Approximate values from a learned model for possibly hypothetical materials.

| Crystal | Functional | Remark | Electron barrier [eV] |
|---|---|---|---|
| I4/mmm TiAl3(101) on P3121 GeO2(10-10) | ML-r2SCAN+rVV10 with HSE06 band edges | this method failed a lab check | 0.57 |
| α-Ta(110) contact on cubic AlP(110) | ML-r2SCAN+rVV10 with HSE06 band edges | this method failed a lab check | 0.46 |
| β-Mo2N(100) contact on trigonal CaMg2Bi2(0001) | ML-r2SCAN+rVV10 with HSE06 band edges | this method failed a lab check | 0.43 |
| cubic TiC(100) contact on cubic ZnS(100) | ML-r2SCAN+rVV10 with HSE06 band edges | this method failed a lab check | 2.24 |
| tetragonal Ni3P(110) contact on orthorhombic MgSiN2(120) | ML-r2SCAN+rVV10 with HSE06 band edges | this method failed a lab check | 3.30 |
| cubic SrTl(110) contact on orthorhombic AlInN2(010) [wurtzite (10-10)] | ML-r2SCAN+rVV10 with HSE06 band edges | this method failed a lab check | 0.91 |
| hexagonal Mg(10-10) contact on stannite Cu2CdGeTe4(103), coincidence cell 2 | ML-r2SCAN+rVV10 with HSE06 band edges | this method failed a lab check | 0.16 |
| cubic LaS(100) contact on tetragonal Ba2HfS4(001) | ML-r2SCAN+rVV10 with HSE06 band edges | this method failed a lab check | -0.70 |
| NaCl-type NdTe(100) contact on cubic AlSb(110) | ML-r2SCAN+rVV10 with HSE06 band edges | this method failed a lab check; 4f levels left out | 0.95 |
| P4/mbm Hf3Ge2(110) on P-3m1 MgBr2(0001) | ML-r2SCAN+rVV10 with HSE06 band edges | this method failed a lab check | 0.80 |
| Pm-3m HoMg(110) on Pnma CaSnO3(010) | ML-r2SCAN+rVV10 with HSE06 band edges | this method failed a lab check; 4f levels left out | 0.00 |
| cubic NiAl(110) contact on trirutile MgSb2O6(001) | ML-r2SCAN+rVV10 with HSE06 band edges | this method failed a lab check | 0.28 |